Surrogate-model predictions

Calculations on fcc lead(100)/rhombohedral Ge₄As₂Te₇(0001) with estimated r2SCAN+rVV10 (remark: this method failed a lab check: work of separation) yield a work of separation of 0.5 J m⁻². With estimated r2SCAN+rVV10, we obtain for the lead(001)–litharge-structured tin monoxide (001) interface (remark: this method failed a lab check: a work of adhesion's change between two substrates) a work of separation of 0.3 J m⁻². With estimated r2SCAN+rVV10, we obtain for bcc lithium(111)/orthorhombic Y₄C₅(010) a work of separation of 2.2 J m⁻². With estimated r2SCAN+rVV10, we obtain for cubic niobium-germanium(111)/tetragonal iron platinum (100) a work of separation of 4.8 J m⁻².